Estimated by a model fitted to DFT

Formula & Theory & Remark & W_sep [J/m^2] \\
\hline
film of P63/mmc Ru(0001) on Fm-3m ScS(100) & ML-r2SCAN+rVV10 & - & 2.46 \\
film of I-42d ZnSnP2(100) on I41/a BaMoO4(001) & ML-r2SCAN+rVV10 & - & 0.42 \\
film of Pm-3m YPd3(111) on R-3 NaBiO3(0001) & ML-r2SCAN+rVV10 & this method failed a lab check: work of separation & 2.81 \\
film of Fd-3m Ge(111) on P42/mbc PdSe(100) & ML-r2SCAN+rVV10 & - & 1.72 \\
Y(0001) in contact with Al-terminated V2AlC(0001) & ML-r2SCAN+rVV10 & this method has passed no lab check, and failed one on pairs that react & 2.75 \\
V(110) in contact with CdF2(110) & ML-r2SCAN+rVV10 & this method failed a lab check: a work of adhesion's change between two substrates & 2.8 \\
film of P63/mmc Ti3SiC2(0001) on Pm-3m HoMg(100) & ML-r2SCAN+rVV10 & - & 3.46 \\
film of Fm-3m YP(100) on Pa-3 PdSb2(100) & ML-r2SCAN+rVV10 & - & 0.82 \\